Within ML-r2SCAN meta-GGA, a La₃Ag/a-ZrO₂ stack (remark: a learned potential made the glass) is found to have a unrelaxed work of separation of 3.73 J/m².
crystalline MoIr on amorphous Al2O3 with 2 O/nm² between them was studied in ML-r2SCAN meta-GGA (remark: a learned potential made the glass), where its unrelaxed work of separation equals 2.21 J/m².
a crystalline Nb₃ScN₄/a-Al₂O₃ stack was studied in ML-r2SCAN meta-GGA (remark: a learned potential made the glass), where its unrelaxed work of separation equals 1.38 J/m².
Be3Ti on amorphous SiO2 was studied in ML-r2SCAN meta-GGA (remark: a learned potential made the glass), where its unrelaxed work of separation equals 2.53 J/m².
Within ML-r2SCAN meta-GGA, a HfMg/a-Al₂O₃ stack (remark: a learned potential made the glass) is found to have a unrelaxed work of separation of 1.99 J/m².
crystalline Nb3VN4 on amorphous Al2O3 was studied in ML-r2SCAN meta-GGA (remark: a learned potential made the glass), where its unrelaxed work of separation equals 1.40 J/m².
Within ML-r2SCAN meta-GGA, a ScIr₃/a-HfO₂ stack (remark: a learned potential made the glass) is found to have a unrelaxed work of separation of 3.35 J/m².
Within ML-r2SCAN meta-GGA, an Au₃V/a-Al₂O₃ stack (remark: a learned potential made the glass) is found to have a unrelaxed work of separation of 0.85 J/m².